a-(ZrO$_2$)$_{0.611}$(Ta$_2$O$_5$)$_{0.25}$(Bi$_2$O$_3$)$_{0.118}$(Ga$_2$O$_3$)$_{0.021}$
functional: ML-r²SCAN with HSE06's shift
remark: a learned potential made the glass; this method failed a lab check
estimated Tauc optical gap: 4.42 eV

a-Ge$_5$Te$_{52}$Se$_{43}$
functional: ML-r²SCAN with HSE06's shift
remark: a learned potential made the glass; this method failed a lab check
estimated Tauc optical gap: 0.72 eV

a-W$_{31}$Sn$_{30}$S$_{39}$
functional: ML-r²SCAN with HSE06's shift
remark: a learned potential made the glass; this method failed a lab check
estimated Tauc optical gap: 1.48 eV

amorphous Si22Ge12Te66
functional: ML-r²SCAN with HSE06's shift
remark: a learned potential made the glass; this method failed a lab check
estimated Tauc optical gap: 0.87 eV

amorphous Si54La19Mg15Al12 oxynitride with 20% N
functional: ML-r²SCAN with HSE06's shift
remark: a learned potential made the glass; this method failed a lab check
estimated Tauc optical gap: 5.32 eV

a-Sb$_{15}$Se$_{78}$S$_7$
functional: ML-r²SCAN with HSE06's shift
remark: a learned potential made the glass; this method failed a lab check
estimated Tauc optical gap: 1.28 eV

amorphous Si9In10As8S73
functional: ML-r²SCAN with HSE06's shift
remark: a learned potential made the glass; this method failed a lab check
estimated Tauc optical gap: 2.24 eV

amorphous Si75N25 oxide
functional: ML-r²SCAN with HSE06's shift
remark: a learned potential made the glass; this method failed a lab check
estimated Tauc optical gap: 5.64 eV